Surrogate-model predictions

Sb(0001) on HfC(001) (rock salt structure)
functional: estimated r2SCAN+rVV10
remark: this method has passed no lab check, and failed one on pairs that react
interfacial work of separation: 0.79 J/m2

ThRh₃ (100) deposited on Ba₃TiS₅ (001)
functional: estimated r2SCAN+rVV10
remark: this method failed a lab check: work of separation
interfacial work of separation: 1.66 J/m2

fcc Co (111) deposited on V (100)
functional: estimated r2SCAN+rVV10
interfacial work of separation: 4.48 J/m2

YPt₃ (111) deposited on Ti₃O (0001)
functional: estimated r2SCAN+rVV10
interfacial work of separation: 5.14 J/m2

Pnma Co2Si(100) on Pm-3m YZn(110)
functional: estimated r2SCAN+rVV10
interfacial work of separation: 4.19 J/m2

Pd (111) deposited on HfGeO₄ (001) (scheelite structure)
functional: estimated r2SCAN+rVV10
remark: this method failed a lab check: a work of adhesion's change between two substrates
interfacial work of separation: 1.08 J/m2

Pt₃Sn (111) deposited on TaN-ended Ta₂N (101̄1) (ε-Fe2N structure)
functional: estimated r2SCAN+rVV10
remark: this method has passed no lab check, and failed one on pairs that react
interfacial work of separation: 3.1 J/m2

Cu (110) deposited on Cu₂SiSe₃ (010)
functional: estimated r2SCAN+rVV10
remark: this method failed a lab check: work of separation
interfacial work of separation: 1.54 J/m2

SrSi₆N₈ (100) deposited on RuSi (100)
functional: estimated r2SCAN+rVV10
interfacial work of separation: 2.62 J/m2

Sc₂O₂S (0001) deposited on SnS₂ (0001)
functional: estimated r2SCAN+rVV10
interfacial work of separation: 0.49 J/m2

Cu (001) deposited on BaO-ended BaSnO₃ (001) (cubic perovskite structure)
functional: estimated r2SCAN+rVV10
remark: this method failed a lab check: a work of adhesion's change between two substrates
interfacial work of separation: 0.77 J/m2

SrCl₂ (111) deposited on TlBiS₂ (0001)
functional: estimated r2SCAN+rVV10
interfacial work of separation: 0.19 J/m2

Pt₃Si (111̄) deposited on Nb₄AlC₃ (0001)
functional: estimated r2SCAN+rVV10
interfacial work of separation: 5.11 J/m2

ScGe₂ (021) deposited on Re (101̄1)
functional: estimated r2SCAN+rVV10
interfacial work of separation: 4.1 J/m2

KH (110) deposited on InP (100)
functional: estimated r2SCAN+rVV10
interfacial work of separation: 1.25 J/m2

Fm-3m Pd(100) on I4/mmm MoSi2(001)
functional: estimated r2SCAN+rVV10
interfacial work of separation: 4.84 J/m2

Fm-3m Co2FeAl(110) on Fm-3m KI(110)
functional: estimated r2SCAN+rVV10
remark: this method failed a lab check: work of separation
interfacial work of separation: 0.58 J/m2

MgRh₂O₄ (110) deposited on orthorhombic SrZrO₃ (001)
functional: estimated r2SCAN+rVV10
interfacial work of separation: 2.88 J/m2

Cd (0001) deposited on Zr-ended ZrB₂ (0001) (aluminium diboride structure)
functional: estimated r2SCAN+rVV10
remark: this method has passed no lab check, and failed one on pairs that react
interfacial work of separation: 2.79 J/m2

RuAl (110) deposited on rhombohedral GeTe (112̄0)
functional: estimated r2SCAN+rVV10
remark: this method failed a lab check: work of separation
interfacial work of separation: 2.85 J/m2

Im-3m K(100) on Pnma HfSi(210)
functional: estimated r2SCAN+rVV10
interfacial work of separation: 0.73 J/m2

Co₂B (110) deposited on TiSi (001)
functional: estimated r2SCAN+rVV10
interfacial work of separation: 3.84 J/m2

Sb₂Te₂Se (0001) deposited on K₂PdCl₄ (100)
functional: estimated r2SCAN+rVV10
interfacial work of separation: 0.16 J/m2

AlN (101̄0) deposited on Sm₂O₂S (011̄1)
functional: estimated r2SCAN+rVV10
interfacial work of separation: 1.54 J/m2